Estimates, from a fitted model

Table. ML-estimated formation enthalpy per atom [eV/atom].
BiSeCl: -0.67
Al2WO6 (aluminum tungsten oxide): -2.9
Na4S2O3: -1.6
La-Ti compound La3Ti (Pm-3m, no. 221): -0.03
Y5O3: -2.4
Ti4P: -0.70
ClO3: -0.12
ScHS2 (Pnma): -1.4